Estimates, from a fitted model

Columns: ML-estimated band gap [electron-volts]; ML-estimated heat of formation [eV/atom]; ML-estimated bulk modulus [gigapascals]; ML-estimated volume per atom [Å^3]; ML-estimated Young's modulus [GPa]
calcium zinc oxide (Ca0.9Zn0.1O) is 6.18 -3.14 120 13.52 176
Sr5MgGa6Se15 is 2.59 -1.39 42 26.4 55
cesium gadolinium copper sulfide (Cs2GdCu3S4) is 2.23 -1.21 41 23.6 56
thallium potassium iron sulfide (Tl0.92K0.08Fe2S3) is 0.78 -0.56 31 22.3 37.3
Li0.82Ag0.18GaSe2 is 2.56 -0.94 41 23.0 50
iron cobalt tantalum oxide (Fe4Co3Ta6O24) (P-1) is 2.00 -2.44 190 11.25 202
iron carbide (FeC10) is 2.55 0.19 160 8.88 296
CaGeN2 is 3.71 -0.84 130 13.22 164
RbScS2B6 is 1.83 -0.79 90 13.37 175
Al3SbSe3 is 2.06 -0.83 42 25.9 55
indium vanadium selenide (InV4Se8) is 0.18 -0.83 79 20.5 84
FeBa3Se4Cl is 1.34 -1.88 37 29.8 46.6
KTe2CoO6 (Pnma) is 3.25 -1.39 41 15.34 61
sodium ruthenium silver fluoride (Na2.1Ru2Ag0.9F9) is 1.94 -2.14 49 13.22 55
strontium lithium bismuth selenide (SrLiBiSe3) is 1.04 -1.23 38 26.2 55
magnesium nickel tungsten oxide (Mg0.4Ni0.6WO4) is 3.16 -2.20 170 10.77 193
Ag5Yb8Rb2KSe16 is 1.23 -1.45 51 25.3 55
Tb5Ga2Br8.55I0.45 is 1.25 -1.78 27 30.5 37.7
BaErSbS4 (P21/m) is 2.12 -1.66 43 25.6 56
Cs4Ge2As6S15 is 2.30 -0.61 17 28.1 24.6
caesium cadmium triiodide (CsCdI3) (P63/mmc) is 3.25 -1.18 13 42.2 16.1
CuBaClF is 3.86 -2.45 51 20.4 60
rubidium sodium yttrium bromide (Rb2NaYBr6) (Fm-3m) is 5.29 -2.12 16 35.0 21.3
YSeB0.92La0.08O2 is 3.33 -2.76 54 18.71 55